Estimates for ideal, clean interfaces

Fm-3m Yb(111) on Pm-3n Nb3Te(111) | surrogate r²SCAN+rVV10 | work of separation (WoS): 2.22 J m⁻²
Ta<sub>2</sub>Ni(110) deposited on Zr<sub>5</sub>Al<sub>3</sub>C(0001) | surrogate r²SCAN+rVV10 | work of separation (WoS): 5.07 J m⁻²
cubic CuI(110) deposited on SrSnO<sub>3</sub>(001) | surrogate r²SCAN+rVV10 | work of separation (WoS): 0.9 J m⁻²
Pnma LaYO3(001) on P31c Ge3N4(10-10) | surrogate r²SCAN+rVV10 | work of separation (WoS): 2.18 J m⁻²
Co<sub>2</sub>AlSi<sub>2</sub>(01-11) deposited on tetragonal BaTiO<sub>3</sub>(110) | surrogate r²SCAN+rVV10 (remark: this method failed a lab check: work of separation) | work of separation (WoS): 1.27 J m⁻²
I4/m Nb5Te4(110) on Fm-3m PaN(100) | surrogate r²SCAN+rVV10 | work of separation (WoS): 1.45 J m⁻²
Tl(0001) on graphite-type C(0001) | surrogate r²SCAN+rVV10 (remark: this method failed its lab check) | interfacial cleavage energy: 0.41 J m⁻²
MoN(11-20) deposited on FeP<sub>2</sub>(010) | surrogate r²SCAN+rVV10 (remark: this method failed a lab check: work of separation) | work of separation (WoS): 2.8 J m⁻²
Ag(111) deposited on Ti<sub>2</sub>N(110) | surrogate r²SCAN+rVV10 | work of separation (WoS): 2.77 J m⁻²
I4/mcm TiSb2(101) on I4/m Ta4N5(100) | surrogate r²SCAN+rVV10 | work of separation (WoS): 2.11 J m⁻²
Ir(110) deposited on Bi<sub>4</sub>Te<sub>3</sub>(10-14) | surrogate r²SCAN+rVV10 (remark: this method failed a lab check: work of separation) | work of separation (WoS): 2.74 J m⁻²
SrTl(110) deposited on WSi<sub>2</sub>(001) | surrogate r²SCAN+rVV10 | work of separation (WoS): 2.05 J m⁻²
C2/c LiTa3O8(110) on R-3c InF3(10-14) | surrogate r²SCAN+rVV10 | work of separation (WoS): 1.07 J m⁻²
I4/mmm TiGa3(001) on P42/n Hf3Ge(100) | surrogate r²SCAN+rVV10 | work of separation (WoS): 3.25 J m⁻²
SrAgP(10-14) deposited on CsF(100) | surrogate r²SCAN+rVV10 | work of separation (WoS): 0.59 J m⁻²
HfTe<sub>2</sub>(0001) deposited on Pt(111) | surrogate r²SCAN+rVV10 | work of separation (WoS): 1.23 J m⁻²
Pt<sub>2</sub>Ge<sub>3</sub>(100) deposited on Ti<sub>5</sub>Si<sub>3</sub>(10-11) | surrogate r²SCAN+rVV10 | work of separation (WoS): 3.68 J m⁻²
Zr<sub>5</sub>Ge<sub>3</sub>(10-10) deposited on CdSiAs<sub>2</sub>(110) | surrogate r²SCAN+rVV10 (remark: this method failed a lab check: work of separation) | work of separation (WoS): 2.43 J m⁻²
CaSO<sub>4</sub>(100) deposited on trigonal La<sub>2</sub>O<sub>3</sub>(01-11) | surrogate r²SCAN+rVV10 | work of separation (WoS): 0.58 J m⁻²
Imm2 SrSi6N8(010) on Pnma Sr2Si(010) | surrogate r²SCAN+rVV10 | work of separation (WoS): 1.71 J m⁻²
Ru(0001) deposited on ZnAs(001) | surrogate r²SCAN+rVV10 (remark: this method failed a lab check: work of separation) | work of separation (WoS): 2.77 J m⁻²
Ni<sub>3</sub>B(010) deposited on TiS<sub>3</sub>(001) | surrogate r²SCAN+rVV10 (remark: this method failed a lab check: work of separation) | work of separation (WoS): 2.45 J m⁻²
Fe<sub>3</sub>O<sub>4</sub>(110) deposited on cubic CdS(110) | surrogate r²SCAN+rVV10 (remark: this method failed a lab check: work of separation) | work of separation (WoS): 1.04 J m⁻²
I4/mmm Gd2BiO2(001) on C2/m Ni3Sn4(001) | surrogate r²SCAN+rVV10 | work of separation (WoS): 2.21 J m⁻²